Estimates from a network trained on simulations for real and hypothetical materials

When the (001) facet of PuFe$_{2}$Si$_{2}$ (space group I4/mmm, no. 139) is calculated with ML-RPBE, the N adsorption energy (RPBE) is -1.1 eV.